Estimates for ideal, clean interfaces

* tetragonal Zr3Te(110) on top of cubic zinc selenide (110): ML-estimated r2SCAN+rVV10 (remark: this method failed a lab check: work of separation) work of separation 2.73 J/m²
* P4/mmm CoPt(001) on F-43m GaSb(110): ML-estimated r2SCAN+rVV10 (remark: this method failed a lab check: work of separation) work of separation 2.73 J/m²